Output of a DFT surrogate for materials that may not exist (not simulated directly):

[ML-r²SCAN] rhombohedral Pt₃Ru₈Mo₂Ni₅ [R3̄m] (remark: probably metallic, and in good metals electrons carry most of the heat): glass limit of κ_lat = 1.22 W/(m·K)
[ML-r²SCAN] tetragonal Fe₃Zn₄CuBa₂ [P4̄m2] (remark: probably metallic, and in good metals electrons carry most of the heat): glass limit of κ_lat = 0.528 W/(m·K)
[ML-r²SCAN] La2Rh2FeSi3 [Amm2] (remark: probably metallic, and in good metals electrons carry most of the heat): glass limit of κ_lat = 0.90 W/(m·K)
[ML-r²SCAN] orthorhombic YLaTeO₆ [P2₁2₁2₁]: glass limit of κ_lat = 1.17 W/(m·K)
[ML-r²SCAN] tetragonal Pt₃Li₄Ba₂As [P4̄m2] (remark: probably metallic, and in good metals electrons carry most of the heat): glass limit of κ_lat = 0.499 W/(m·K)
[ML-r²SCAN] tetragonal InPd₃ [P4/mbm] (remark: probably metallic, and in good metals electrons carry most of the heat): glass limit of κ_lat = 0.748 W/(m·K)
[ML-r²SCAN] tetragonal Ag₅Ru₂V [I4/mmm] (remark: probably metallic, and in good metals electrons carry most of the heat): glass limit of κ_lat = 0.776 W/(m·K)
[ML-r²SCAN] monoclinic Nb₂Zr₄C₃Sb₃ [C2/c] (remark: probably metallic, and in good metals electrons carry most of the heat): glass limit of κ_lat = 0.96 W/(m·K)
[ML-r²SCAN] tetragonal RhRuLaSi₂ [I4̄m2] (remark: probably metallic, and in good metals electrons carry most of the heat): glass limit of κ_lat = 1.03 W/(m·K)
[ML-r²SCAN] Y3Cu2Ag [P2] (remark: probably metallic, and in good metals electrons carry most of the heat): glass limit of κ_lat = 0.590 W/(m·K)
[ML-r²SCAN] HfPdCuIn [P-1] (remark: probably metallic, and in good metals electrons carry most of the heat): glass limit of κ_lat = 0.683 W/(m·K)
[ML-r²SCAN] tetragonal SnTi₃La₆Sr₂O₂₀ [I4mm]: glass limit of κ_lat = 1.27 W/(m·K)